Surrogate-model predictions

The Zr-on-Hf substitution as a nearest neighbour of substitutional P on the Hf site in monoclinic HfO2 was studied in estimated HSE06, where its binding energy (positive if they attract) (Fermi level at the host's own trapped hole's level) equals 0.07 eV.